formula & space group & theory & density-of-states mass of conduction electrons [m0] \\
\hline
Cs7Pa4TlI21Br3 & Ima2 & ML-r²SCAN+rVV10 & 10.7 \\